Surrogate-model predictions

Compound; Theory; Remark; Interface separation energy [J/m2]
cubic silver (110) grown on cubic Mo3Ga (111); ML-predicted r2SCAN+rVV10; -; 2.9
monoclinic barium orthotitanate (10-1) grown on cubic HoNiSb (110); ML-predicted r2SCAN+rVV10; -; 1.4
cubic YbIn (100) grown on cubic zirconium nitride (100); ML-predicted r2SCAN+rVV10; -; 1.7
rhombohedral HgIn (01-12) grown on rhombohedral potassium lanthanum sulfide (10-11); ML-predicted r2SCAN+rVV10; this method failed a lab check: work of separation; 0.6
tetragonal Hf3Si2 (110) grown on hexagonal samarium (0001); ML-predicted r2SCAN+rVV10; -; 3.2
orthorhombic SRO (010) grown on tetragonal strontium tungstate (001); ML-predicted r2SCAN+rVV10; this method failed a lab check: work of separation; 1.5
orthorhombic copper diselenide (101) grown on tetragonal ditungsten boride (001); ML-predicted r2SCAN+rVV10; -; 4.1
Pm-3m TiTc(110) on P63/mmc Ti2GaN(0001); ML-predicted r2SCAN+rVV10; -; 5
tetragonal strontium molybdate (101) grown on orthorhombic AlInN2 (010) [wurtzite (10-10)]; ML-predicted r2SCAN+rVV10; -; 0.9
cubic Ca3SnO (100) grown on cubic Li2AgSb (110); ML-predicted r2SCAN+rVV10; -; 0.8
tetragonal lanthanum oxytelluride (103) grown on monoclinic hafnium trisulfide (001); ML-predicted r2SCAN+rVV10; -; 0.5
cubic YIr2 (100) grown on trigonal tantalum hemicarbide (0001); ML-predicted r2SCAN+rVV10; -; 5
orthorhombic Pd3Te2 (110) grown on hexagonal yttrium disilicide (11-20); ML-predicted r2SCAN+rVV10; -; 2.1
cubic HfW2 (111) grown on hexagonal lutetium (0001); ML-predicted r2SCAN+rVV10; -; 4.2
tetragonal tin (110) grown on tetragonal InGaAs2 (100) [zincblende (110)]; ML-predicted r2SCAN+rVV10; this method failed a lab check: work of separation; 0.8
Fm-3m MgS(100) on R-3m BaSiF6(11-20); ML-predicted r2SCAN+rVV10; -; 0.3